Estimated by a model fitted to DFT

ML-estimated r2SCAN+rVV10 predicts that Ho(10-10) [P6_3/mmc]/Ni2Ge(100) [Pnma] has a work of separation of 3.3 J/m^2.
ML-estimated r2SCAN+rVV10 predicts that the Cd(0001)/LiYF4(101) interface (remark: this method failed a lab check: a work of adhesion's change between two substrates) has a work of separation of 0.3 J/m^2.
ML-estimated r2SCAN+rVV10 predicts that P6222 NbGe2(10-10) on Fm-3m Co(110) has a work of separation of 4 J/m^2.
ML-estimated r2SCAN+rVV10 gives VIr3(111) [Pm-3m]/W2C(010) [Pbcn] a work of separation of 5.5 J/m^2.